This document contains no calculations or measurements, only machine-learned estimates of what each named method would give. Some random noise has been added.

The surrogate HSE06 prediction for the pair dissociation energy (energy needed to split the neutral pair into isolated neutral defects) of the nearest-neighbour pair of one Au atom in an interstitial position and substitutional Pd on the Si site in SiGe is 1.54 eV.
We report the surrogate HSE06 association energy (energy released on pairing, with all species neutral) for the 1NN complex of Br substituting for Si with the Au_i defect in SiGe, ordered as zinc blende (the real alloy is random) as 2.4 eV.
Question: For the 1NN complex of an interstitial F atom with Pt at a site normally held by Si in silicon, what is the neutral-pair binding energy (positive when the pair is more stable than its separate neutral parts) in surrogate HSE06? Answer: about 0.87 eV.
For the neutral complex binding energy of H at a site normally held by Ge and a single N interstitial in adjacent positions in the SiGe, ordered as zinc blende (the real alloy is random) lattice, surrogate HSE06 yields 3.25 eV.
Our surrogate HSE06 estimate of the pairwise binding energy for the first-neighbour pair formed by Fe substituting for Si and an extra N atom between lattice sites in SiGe, ordered as zinc blende (the real alloy is random) (remark: all defects neutral) is 1.76 eV.
The surrogate HSE06 data give the binding energy (cost of moving the two defects far apart, all species neutral) for one La atom in place of a host Ge atom paired with Ni at a site normally held by Ge at nearest-neighbour distance in SiGe (F-43m) as about 1.1 eV.
Density functional theory with surrogate HSE06 puts the neutral-pair binding energy (positive when the pair is more stable than its separate neutral parts) for the defect formed when a single vacancy captures Ru at an interstitial site in germanium at about 3.4 eV.
Within surrogate HSE06, the pair binding energy (neutral charge states, negative if unbound) for the Cu-on-Si substitution in the first coordination shell of one Nb atom in an interstitial position in SiGe, ordered as zinc blende (the real alloy is random) comes to about 2.1 eV.
Surrogate HSE06 | Zn occupying one Si site as a nearest neighbour of vanadium on the Si sublattice in Si (Fd-3m) | binding energy (cost of moving the two defects far apart, all species neutral) | 1.64 eV
Note that the surrogate HSE06 neutral-state binding energy for Ca occupying one Ge site next to a substitutional vanadium atom in Ge (Fd-3m) is 2.3 eV.
Surrogate HSE06 trap binding energy (last interstitial only, all species neutral, positive if trapped) for the complex formed when Fe at an interstitial site joins the vacancy-centred BiV cluster in Ge (Fd-3m): 3.00 eV.
